Calculated results with some random noise added

approximate HSE06 predicts that the V_Hf defect and the F_O substitutional defect on neighbouring sites in polar orthorhombic HfO2 (remark: F_O–v_Hf(+1) can rearrange into a lower defect; the host may rearrange around F_O–v_Hf(+1); the host may rearrange around F_O–v_Hf(0); F_O–v_Hf can rearrange into a lower defect) has a thermodynamic charge transition level (+1/0) from the valence band of 1.21 eV. approximate HSE06 gives the first-neighbour pair formed by one Ca atom in place of a host Zr atom and the Cl-on-O substitution in baddeleyite (ZrO2) (remark: the host may rearrange around Ca_Zr–Cl_O(+2); a lower state of Ca_Zr–Cl_O(+2) may be missing; the host may rearrange around Ca_Zr(0)) a fixed-charge binding energy for Ca_Zr(0) + Cl_O(+2) → Ca_Zr–Cl_O(+2) of 0.62 eV.